formula	symmetry	theory	hole effective mass [m_0]
DyZnPO	R-3m, No. 166	ML-DFT (r2SCAN)	0.48
C15H8N2OS	P21	ML-r²SCAN+rVV10	6.1
Ca2ZnIn2Te7P4	C2/c, No. 15	ML-r²SCAN+rVV10	0.90
La2YUO8	Cmmm	ML-DFT (r2SCAN)	2.07
thallium yttrium oxide TlYO2	R-3m, No. 166	ML-r²SCAN+rVV10	0.55
C19H17NS2	P-1, No. 2	ML-r²SCAN+rVV10	7.8
KAl(SeO4)2	C2/m, No. 12	ML-DFT (r2SCAN)	2.69
lithium strontium molybdenum fluoride LiSrMoF6	P312, No. 149	ML-r²SCAN+U	28.4
Sr2CuO2Br	R-3m, No. 166	ML-DFT (r2SCAN)	21.3
K2Mg2Si2O7	P-31m	ML-DFT (r2SCAN)	3.07
RbBi(SeS4)2	P-3, No. 147	ML-DFT (r2SCAN)	1.82
Mg3B2N4	Pnna	ML-DFT (r2SCAN)	1.78